Estimates from a network trained on simulations for possibly hypothetical materials.

amorphous AlPrO3 on GaN was studied in ML-r2SCAN with hybrid band edges (remark: a learned potential made the glass; this method failed a lab check; 4f levels left out), where its ΔEc (AlPrO₃ relative to GaN) equals 1.96 eV. Within ML-r2SCAN+rVV10, amorphous Ta/Al-doped PbO (17 cation % Ta and 7 cation % Al) (remark: a learned potential made the glass) is found to have a Young's modulus E of 36.1 GPa. Within ML-r²SCAN, a (001)-oriented surface of NaNdCoO₃ in C2/m is found to have a surface energy per unit area of 0.64 J m-2. Co₆NiP₄ in P6̄m2 was studied in ML-r²SCAN, where its shear elastic modulus equals 95 GPa. Within ML-HSE06 with spin–orbit coupling, an In₀.₄₃₇₅Ga₀.₅₆₂₅As/Zn₀.₂₅Mg₀.₇₅Se heterostructure, (001) orientation, at the in-plane lattice constant of Si₀.₅Ge₀.₅ (remark: this method failed a lab check) is found to have a hole barrier from In₀.₄₃₇₅Ga₀.₅₆₂₅As into Zn₀.₂₅Mg₀.₇₅Se of 1.67 eV. Within ML-HSE06 with spin–orbit coupling, In0.375Ga0.625As/Al0.3125Ga0.6875As0.8125P0.1875 on GaAs(110) (remark: this method failed a lab check) is found to have a hole barrier from In₀.₃₇₅Ga₀.₆₂₅As into Al₀.₃₁₂₅Ga₀.₆₈₇₅As₀.₈₁₂₅P₀.₁₈₇₅ of 0.43 eV. Ca(001) on top of Al-terminated V₂AlC(0001) was studied in ML-r2SCAN+rVV10 (remark: this method failed a lab check), where its interface separation energy equals 1.57 J m-2. Within ML-r²SCAN, MgAlGe in P6̄m2 is found to have a plasma energy of 6.75 eV.